Values estimated by a neural network (not calculations).

aluminium diboride-type scandium diboride (10$\bar{1}$1) with a hafnium (0001) overlayer by ML-r²SCAN+rVV10 (remark: this method failed a lab check) => ideal work of separation (W$_{sep}$) 3.7 J/m²
B-terminated CuAl2-type ditantalum boride (001) with an antimony (0001) overlayer by ML-r²SCAN+rVV10 (remark: this method failed a lab check) => ideal work of separation (W$_{sep}$) 1.4 J/m²
Sr-terminated orthorhombic perovskite-type strontium hafnate (101) with a rhodium (001) overlayer by ML-r²SCAN+rVV10 (remark: this method failed a lab check) => ideal work of separation (W$_{sep}$) 1.4 J/m²
B-terminated rhenium diboride-type rhenium diboride (0001) with an osmium (0001) overlayer by ML-r²SCAN+rVV10 (remark: this method failed a lab check) => ideal work of separation (W$_{sep}$) 4.0 J/m²
Pt(111) on Ti-ended Ti2SC(0001) (211 MAX structure) by ML-r²SCAN+rVV10 (remark: this method failed a lab check) => ideal work of separation (W$_{sep}$) 5.9 J/m²
anti-CdI2-type diniobium carbide (01$\bar{1}$1) with a ruthenium (0001) overlayer by ML-r²SCAN+rVV10 (remark: this method failed a lab check) => ideal work of separation (W$_{sep}$) 4.7 J/m²
Li(110) on YOF(0001) (rhombohedral oxyfluoride structure) by ML-r²SCAN+rVV10 (remark: this method failed a lab check) => ideal work of separation (W$_{sep}$) 0.4 J/m²
ThH2-type diplatinum silicide (100) with a calcium (001) overlayer by ML-r²SCAN+rVV10 (remark: this method failed a lab check) => ideal work of separation (W$_{sep}$) 2.8 J/m²
FeSi-type cobalt monosilicide (001) with a zirconium (0001) overlayer by ML-r²SCAN+rVV10 (remark: this method failed a lab check) => ideal work of separation (W$_{sep}$) 4.3 J/m²
rock salt-type zirconium nitride (110) with an iridium (111) overlayer by ML-r²SCAN+rVV10 (remark: this method failed a lab check) => ideal work of separation (W$_{sep}$) 4.1 J/m²
Hf-terminated orthorhombic perovskite-type strontium hafnate (101) with a thallium (0001) overlayer by ML-r²SCAN+rVV10 (remark: this method failed a lab check) => ideal work of separation (W$_{sep}$) 0.7 J/m²
Sn(100) on BaWO4(001) (scheelite structure) by ML-r²SCAN+rVV10 (remark: this method failed a lab check) => ideal work of separation (W$_{sep}$) 0.4 J/m²
Re(0001) on HfSi(210) (FeB structure) by ML-r²SCAN+rVV10 (remark: this method failed a lab check) => ideal work of separation (W$_{sep}$) 4.1 J/m²
wolframite-type indium tantalate (010) with a nickel monoaluminide (110) overlayer by ML-r²SCAN+rVV10 (remark: this method failed a lab check) => ideal work of separation (W$_{sep}$) 1.5 J/m²
CrB-type niobium monoboride (111) with a gold (111) overlayer by ML-r²SCAN+rVV10 (remark: this method failed a lab check) => ideal work of separation (W$_{sep}$) 3.0 J/m²
titanium disilicide (010) (C54 type) with a titanium aluminide (101) overlayer by ML-r²SCAN+rVV10 (remark: this method failed a lab check) => ideal work of separation (W$_{sep}$) 3.4 J/m²